{"formula": "Mg2C", "sg": "Fm-3m", "case": "Ba on C's site", "xc": "ML-HSE06 hybrid DFT", "remark": "further charges may be stable", "transition level ε(0/−1) measured from the VBM [eV]": 1.3}
{"formula": "AgInCdSrS4", "sg": "I-4", "case": "cadmium vacancy", "xc": "ML-r²SCAN with HSE06 band edges", "remark": "further charges may be stable", "transition level ε(0/−1) measured from the VBM [eV]": 0.4}
{"formula": "Sr4As2O", "sg": "I4/mmm", "case": "carbon substituting for arsenic", "xc": "ML-r²SCAN+rVV10 with HSE06 band edges", "remark": "further charges may be stable", "transition level ε(0/−1) measured from the VBM [eV]": 1.1}
{"formula": "Ca2SnO4 (dicalcium stannate)", "sg": "Pbam", "case": "fluorine substituting for oxygen", "xc": "ML-r²SCAN with HSE06 band edges", "remark": "further charges may be stable", "transition level ε(0/−1) measured from the VBM [eV]": 4.2}
{"formula": "MgAl2O4 (magnesium aluminium oxide)", "sg": "Cm", "case": "boron substituting for aluminum", "xc": "ML-r²SCAN with HSE06 band edges", "remark": "further charges may be stable", "transition level ε(0/−1) measured from the VBM [eV]": 6.4}
{"formula": "RaY2Si2O7F2", "sg": "P-1", "case": "F vacancy", "xc": "ML-r²SCAN with HSE06 band edges", "remark": "further charges may be stable", "transition level ε(0/−1) measured from the VBM [eV]": 6.2}
{"formula": "Rb7NaZn2O6", "sg": "P-1", "case": "zinc-on-oxygen antisite defect", "xc": "ML-HSE06 hybrid DFT", "remark": "further charges may be stable", "transition level ε(0/−1) measured from the VBM [eV]": 2.9}
{"formula": "SrPd2S4", "sg": "P21/m", "case": "sulfur vacancy", "xc": "ML-HSE06 hybrid DFT", "remark": "further charges may be stable", "transition level ε(0/−1) measured from the VBM [eV]": 1.5}